Approximate values from a learned model for known or invented materials (not simulated directly):

The (310) surface of Sr2VAsO6 (Pna21) was studied in ML-r2SCAN, where its ionization potential equals 5.32 eV.